Machine-learning estimates, not calculations

* fcc Cu(100) deposited on cubic GaAs(111)B: ML-predicted r2SCAN+rVV10 (remark: this method failed a lab check: work of separation) work of separation 1.96 J/m²
* tetragonal TiAl(001) deposited on hexagonal MoS2(0001): ML-predicted r2SCAN+rVV10 (remark: this method failed a lab check: work of separation) work of separation 2.56 J/m²
* shcherbinaite-type V2O5(001)/Os(0001) interface: ML-predicted r2SCAN+rVV10 (remark: this method failed a lab check: a work of adhesion's change between two substrates) work of separation 1.09 J/m²
* rock-salt NiO(100) deposited on tetragonal BaS3(100): ML-predicted r2SCAN+rVV10 work of separation 0.66 J/m²
* N-terminated ε-Fe2N-type Ta2N(−12−11)/Al(001) interface: ML-predicted r2SCAN+rVV10 (remark: this method has passed no lab check, and failed one on pairs that react) work of separation 2.75 J/m²
* CsCl-type HoHg(110) deposited on α-B6O(01-12): ML-predicted r2SCAN+rVV10 (remark: this method failed a lab check: work of separation) work of separation 3.06 J/m²
* cubic LaRu2(110) deposited on tetragonal NbTe4(110): ML-predicted r2SCAN+rVV10 work of separation 2.34 J/m²
* orthorhombic Ir2Si(001) deposited on tetragonal TiAl3(001): ML-predicted r2SCAN+rVV10 work of separation 4.43 J/m²
* rhombohedral RbErO2(0001) deposited on trigonal AgScSe2(10-10): ML-predicted r2SCAN+rVV10 work of separation 0.34 J/m²
* Pm-3m TiRu(100) on Pnma IrGe(001): ML-predicted r2SCAN+rVV10 work of separation 4.45 J/m²
* tetragonal CdZnTe2(112) [zincblende (110)] deposited on half-Heusler TaRuSb(110): ML-predicted r2SCAN+rVV10 work of separation 1.84 J/m²
* Mg(0001) on CoSi2(110) (fluorite structure): ML-predicted r2SCAN+rVV10 (remark: this method has passed no lab check, and failed one on pairs that react) work of separation 2.19 J/m²
* Pm-3m Cu3Au(100) on I4/mmm HfH2(112): ML-predicted r2SCAN+rVV10 work of separation 2.63 J/m²
* cubic Yb(111) deposited on hexagonal GaN(0001)A: ML-predicted r2SCAN+rVV10 (remark: this method failed a lab check: work of separation) work of separation 3.21 J/m²
* Pnma PtGe(001) on Pnma PtSi(100): ML-predicted r2SCAN+rVV10 work of separation 3.29 J/m²
* half-Heusler YNiSb(110) deposited on monoclinic Cu2GeSe3(010): ML-predicted r2SCAN+rVV10 work of separation 1.7 J/m²
* rock-salt LiF(100) deposited on cubic CoCr2O4(100): ML-predicted r2SCAN+rVV10 work of separation 0.67 J/m²
* NiAs-type RhTe(10-11) deposited on orthorhombic IrGe(001): ML-predicted r2SCAN+rVV10 work of separation 2.34 J/m²
* I4/mmm TaNi2(110) on F-43m AlP(110): ML-predicted r2SCAN+rVV10 (remark: this method failed a lab check: work of separation) work of separation 2.57 J/m²
* cubic LiBr(110) deposited on pyrochlore Ca2Nb2O7(110): ML-predicted r2SCAN+rVV10 work of separation 0.56 J/m²
* fcc Pt(100) deposited on hexagonal Co(0001): ML-predicted r2SCAN+rVV10 work of separation 4.73 J/m²
* tetragonal HfSiS(001) deposited on cubic TaIr3(100): ML-predicted r2SCAN+rVV10 work of separation 2.3 J/m²
* orthorhombic HfSi2(021) deposited on D03 LaMg3(110): ML-predicted r2SCAN+rVV10 work of separation 2.53 J/m²
* rhombohedral Y2C(0001) deposited on orthorhombic Nb2C(201): ML-predicted r2SCAN+rVV10 work of separation 2.8 J/m²
* I4/mmm Ba2ZrO4(001) on F-43m ZnTe(110): ML-predicted r2SCAN+rVV10 work of separation 0.4 J/m²
* Fm-3m Xe(110) on R-3m KLuS2(10-14): ML-predicted r2SCAN+rVV10 work of separation 0.15 J/m²
* P63/mmc Mg(0001) on Cmmm BiTi8O7(010): ML-predicted r2SCAN+rVV10 work of separation 1.11 J/m²
* CrB-type NiB(010) deposited on tetragonal AgInSe2(110): ML-predicted r2SCAN+rVV10 (remark: this method failed a lab check: work of separation) work of separation 1.03 J/m²
* tetragonal CuAu(110) deposited on cubic RbCl(100): ML-predicted r2SCAN+rVV10 (remark: this method failed a lab check: work of separation) work of separation 0.4 J/m²
* P63/mcm Zr5Al3C(0001) on P63/mmc C(0001): ML-predicted r2SCAN+rVV10 work of separation 1.14 J/m²
* hexagonal Ta2AlC(0001) deposited on rhombohedral Sr2NI(0001): ML-predicted r2SCAN+rVV10 (remark: this method failed a lab check: work of separation) work of separation 0.45 J/m²
* cubic LaTe(100) deposited on cubic Rb2PtCl6(100): ML-predicted r2SCAN+rVV10 (remark: this method failed a lab check: work of separation) work of separation 0.31 J/m²